{"compound": "amorphous 26.5Y2O3-25Al2O3-48.5SiO2 (mol%)", "method": "ML-HSE06 hybrid DFT", "remark": "a learned potential made the glass", "estimated gap with tail states [eV]": 5.6}
{"compound": "interface between Rh (111) and CeO2 (111) (fluorite structure)", "method": "ML-r²SCAN+rVV10 with HSE06 band edges", "electron barrier [eV]": 0.9}
{"compound": "monoclinic K2SiS4", "space_group": "C2", "method": "ML-r²SCAN+rVV10", "estimated band gap [eV]": 2.9}
{"compound": "LaCoAl11", "space_group": "C2/m", "method": "ML-r2SCAN meta-GGA", "formation energy [eV/atom]": -0.2}
{"compound": "Ta2V3Sc", "space_group": "R-3m", "method": "ML-r2SCAN meta-GGA", "formation energy [eV/atom]": 0.0}
{"compound": "ML arsenene supported on Nb (110)", "method": "ML-r²SCAN+rVV10 with HSE06 band edges", "remark": "this method failed a lab check", "electron barrier [eV]": 0.9}
{"compound": "orthorhombic BeLi2SiTeSe3", "space_group": "Pmn21", "method": "ML-r²SCAN+rVV10", "formation energy [eV/atom]": -0.9}
{"compound": "rhombohedral U3PtRb2O12", "space_group": "R-3m", "method": "ML-r2SCAN meta-GGA", "formation energy [eV/atom]": -2.7}